Wherever a method is named below, the value is a machine-learned estimate of what it would give, not a calculation or measurement. Some random noise has been added.

For a single N atom replacing Si at the interface of TaGe2 on Si(100) (remark: an idealized interface), we find the ML-estimated r2SCAN interface segregation energy (referenced to the dopant inside the semiconductor, negative if the best interface site attracts it) to be -2.02 eV.
Based on ML-estimated r2SCAN, the best-site segregation energy (interface minus semiconductor interior) for Mg occupying one Si site at the interface of TiPt3 (relaxed from COD 1539263) on Si(100) (remark: an idealized interface) is estimated at about -1.7 eV.
The ML-estimated r2SCAN number for the solute segregation energy (energy with the dopant at its preferred interface site less that with it in the semiconductor) of N substituting for Ge at the Ge(111) face beneath a layer of Ta2C (remark: an idealized interface) is -3.64 eV.
The predicted segregation energy for Se on a host lattice site where Tl meets SiGe(110) (remark: an idealized interface), using ML-estimated r2SCAN, is -2.5 eV.
Property: segregation energy per atom (most stable interface position minus a position inside the semiconductor); system: the W interstitial placed at the C49-TiSi2-on-SiGe(110) interface (remark: an idealized interface); ML-estimated r2SCAN value: about -2.52 eV.
Going by ML-estimated r2SCAN, the segregation energy (energy change on moving the dopant from inside the semiconductor to its most stable interface site) for substitutional Ga at the buried interface of La3In-covered SiGe(110) (remark: an idealized interface) should be -0.7 eV.
Estimated interfacial segregation energy for Sn substituting for Ge at the junction of Os and Ge(111) (remark: an idealized interface) (ML-estimated r2SCAN): 0.0 eV.
The ML-estimated r2SCAN value of the dopant segregation energy (best interface site relative to the semiconductor interior, negative if the interface is preferred) for the K/Si(100) heterointerface hosting one Li atom in an interstitial position (remark: an idealized interface) is -0.4 eV.
This section concerns a single Ag interstitial at the plane of contact between LaH2 and Si(111) (remark: an idealized interface), whose energy of segregation (dopant at the optimal interface site minus dopant in the semiconductor) in ML-estimated r2SCAN is -0.6 eV.
The interfacial segregation energy that ML-estimated r2SCAN assigns to Bi occupying one Si site sitting between the ScNi2Ga film and the Si(111) surface (remark: an idealized interface) is -1.23 eV.
System: one Li atom in an interstitial position at the interface of Si(100) with an overlayer of Ca5Ge3 (remark: an idealized interface); functional: ML-estimated r2SCAN; minimum segregation energy (interface minus semiconductor interior, at the most favourable site): -0.6 eV.
The short answer is that the ML-estimated r2SCAN segregation energy (minimum dopant energy over interface sites minus its energy within the semiconductor) for an interface between Al0.6Ti0.4O1.7 and Si(100) containing substitutional C on the Si site (remark: an idealized interface; a learned potential made the glass) is -0.9 eV.
Estimated segregation energy (best interface site versus semiconductor bulk, negative values favour pile-up) for Ge at a site normally held by Si at the junction of NbN (rock salt) and Si(100) (remark: an idealized interface) (ML-estimated r2SCAN): -0.16 eV.
The ML-estimated r2SCAN data give the best-site segregation energy (interface minus semiconductor interior) for Ag at an interstitial site placed at the HfOs-on-Si(110) interface (remark: an idealized interface) as about -2.0 eV.
For a system consisting of Be on the Si sublattice in the interfacial region of RhGa (relaxed from COD 1540930)/Si(100) (remark: an idealized interface), the ML-estimated r2SCAN interfacial segregation energy is -2.2 eV.
[ML-estimated r2SCAN] The segregation energy (energy change on moving the dopant from inside the semiconductor to its most stable interface site) for an interstitial vanadium atom at the plane of contact between Hf (hcp) and Ge(100) (remark: an idealized interface) is -3.2 eV.
In the ML-estimated r2SCAN description of one Cu atom in an interstitial position at the boundary between SiGe(100) and a film of TiSi (remark: an idealized interface), the segregation energy per atom (most stable interface position minus a position inside the semiconductor) is -1.9 eV.
The entry for B on the Si sublattice placed at the HfO2-on-Si3Ge(001) interface (remark: an idealized interface; a learned potential made the glass) records the ML-estimated r2SCAN solute segregation energy (energy with the dopant at its preferred interface site less that with it in the semiconductor) as -1.1 eV.
